Within ML-r2SCAN+rVV10 with HSE06 band edges, I4/mcm Mo5Si3(100) on Cmcm YBO3(100) (remark: this method failed a lab check) is found to have an n-type barrier height of 2.9 eV.
Within ML-r2SCAN+rVV10 with HSE06 band edges, Cmcm NiB(010) on Cmcm CaSO4(100) (remark: this method failed a lab check) is found to have an n-type barrier height of 3.9 eV.
Within ML-r2SCAN+rVV10 with HSE06 band edges, a Pm-3m ScPt (110) contact to Fddd Sc2Te3 (001) (remark: this method failed a lab check) is found to have an n-type barrier height of 0.1 eV.
Within ML-r2SCAN+rVV10 with HSE06 band edges, a Pm-3m TmMg (110) contact to I-42d CuAlS2 (101) (remark: this method failed a lab check; 4f levels left out) is found to have an n-type barrier height of 1.2 eV.
Fd-3m Bi2Ir2O7(100) on Fm-3m SrO(100) was studied in ML-r2SCAN+rVV10 with HSE06 band edges (remark: this method failed a lab check), where its n-type barrier height equals 2.6 eV.
an I4/mcm W5Si3 (110) contact to Pna21 MgSiN2 (100) was studied in ML-r2SCAN+rVV10 with HSE06 band edges (remark: this method failed a lab check), where its n-type barrier height equals 2.9 eV.
a Fm-3m Ag (110) contact to Ima2 Sr2In2O5 (100) was studied in ML-r2SCAN+rVV10 with HSE06 band edges (remark: this method failed a lab check), where its n-type barrier height equals 1.3 eV.
Within ML-r2SCAN+rVV10 with HSE06 band edges, a Pm-3m NiAl (110) contact to Fm-3m SnTe (100) (remark: this method failed a lab check) is found to have an n-type barrier height of 0.4 eV.
Within ML-r2SCAN+rVV10 with HSE06 band edges, a Fm-3m Al (100) contact to C2/c Y2SiO5 (20-1) (remark: this method failed a lab check) is found to have an n-type barrier height of 1.8 eV.
Within ML-r2SCAN+rVV10 with HSE06 band edges, a P63/mmc Ta4AlC3 (0001) contact to R-3m Bi2Te2S (0001) (remark: this method failed a lab check) is found to have an n-type barrier height of -0.8 eV.
Within ML-r2SCAN+rVV10 with HSE06 band edges, a Pm-3m ScPd3 (100) contact to P-1 HfZrO4 (001) [baddeleyite (001)] (remark: this method failed a lab check) is found to have an n-type barrier height of 1.2 eV.
a P-3m1 NiTe2 (0001) contact to Pnma CsPbBr3 (010) was studied in ML-r2SCAN+rVV10 with HSE06 band edges (remark: this method failed a lab check), where its n-type barrier height equals 0.9 eV.
a Fm-3m TiN (100) contact to R3m MoS2 (0001) was studied in ML-r2SCAN+rVV10 with HSE06 band edges (remark: this method failed a lab check), where its n-type barrier height equals 0.3 eV.
a P63/mmc VP (10-10) contact to R-3m TlBiTe2 (10-14) was studied in ML-r2SCAN+rVV10 with HSE06 band edges (remark: this method failed a lab check), where its n-type barrier height equals -0.3 eV.
Within ML-r2SCAN+rVV10 with HSE06 band edges, C2/c Pd5B2(100) on C2/c Bi2Se3O10(110) (remark: this method failed a lab check) is found to have an n-type barrier height of 1.4 eV.
a P63/mmc V2AlC (0001) contact to P4/nmm SrTiN2 (001) was studied in ML-r2SCAN+rVV10 with HSE06 band edges (remark: this method failed a lab check), where its n-type barrier height equals 0.1 eV.
Within ML-r2SCAN+rVV10 with HSE06 band edges, a P-6m2 NbN (10-10) contact to I41/amd BaCu2O2 (001) (remark: this method failed a lab check) is found to have an n-type barrier height of 1.7 eV.
a Fm-3m Rh (110) contact to P21/m V2O5 (001) was studied in ML-r2SCAN+rVV10 with HSE06 band edges (remark: this method failed a lab check), where its n-type barrier height equals 0.3 eV.
Within ML-r2SCAN+rVV10 with HSE06 band edges, a Pm-3n Mo3Si (110) contact to P42/nmc ZrO2 (001) (remark: this method failed a lab check) is found to have an n-type barrier height of 1.2 eV.
Within ML-r2SCAN+rVV10 with HSE06 band edges, P-6m2 MoP(10-10) on C2221 Y3TaO7(100), fit 2 (remark: this method failed a lab check) is found to have an n-type barrier height of 2.2 eV.
an I41md NbP (001) contact to Pa-3 MgTe2 (100) was studied in ML-r2SCAN+rVV10 with HSE06 band edges (remark: this method failed a lab check), where its n-type barrier height equals 1.0 eV.
Within ML-r2SCAN+rVV10 with HSE06 band edges, P63/mmc Tl(0001) on P-3m1 CaZn2P2(0001) (remark: this method failed a lab check) is found to have an n-type barrier height of 0.9 eV.
P63/mmc NiSb(10-10) on P-3m1 SrMg2Sb2(0001) was studied in ML-r2SCAN+rVV10 with HSE06 band edges (remark: this method failed a lab check), where its n-type barrier height equals 1.0 eV.
Within ML-r2SCAN+rVV10 with HSE06 band edges, a P63/mmc Re (10-10) contact to I4/mmm Ba2PbO4 (001) (remark: this method failed a lab check) is found to have an n-type barrier height of -0.3 eV.
a R-3c Zr3O (0001) contact to P-62m CaP (10-10) was studied in ML-r2SCAN+rVV10 with HSE06 band edges (remark: this method failed a lab check), where its n-type barrier height equals 0.1 eV.
Within ML-r2SCAN+rVV10 with HSE06 band edges, an I4/mmm Gd2BiO2 (001) contact to F-43m AlAs (100), lattice match 2 (remark: this method failed a lab check; 4f levels left out) is found to have an n-type barrier height of 0.9 eV.
Within ML-r2SCAN+rVV10 with HSE06 band edges, a P42/mnm IrO2 (100) contact to P63mc AlN (11-20) (remark: this method failed a lab check) is found to have an n-type barrier height of 3.6 eV.
Within ML-r2SCAN+rVV10 with HSE06 band edges, a Pnnm PtGe2 (110) contact to P-43m Cu3TaS4 (110) (remark: this method failed a lab check) is found to have an n-type barrier height of 1.5 eV.
Within ML-r2SCAN+rVV10 with HSE06 band edges, P4/nmm TaMoN(001) on R3m Sb2TeSe2(0001), fit 2 (remark: this method failed a lab check) is found to have an n-type barrier height of -0.4 eV.
an I4/mmm In (001) contact to I-42d CuInSe2 (101) was studied in ML-r2SCAN+rVV10 with HSE06 band edges (remark: this method failed a lab check), where its n-type barrier height equals 0.0 eV.
Within ML-r2SCAN+rVV10 with HSE06 band edges, a C2/m Ni3Sn4 (100) contact to F-43m TiCoSb (110) (remark: this method failed a lab check) is found to have an n-type barrier height of 0.7 eV.
Within ML-r2SCAN+rVV10 with HSE06 band edges, a Pm-3m ScPd3 (111) contact to C2/c Ta2O5 (100) (remark: this method failed a lab check) is found to have an n-type barrier height of 0.6 eV.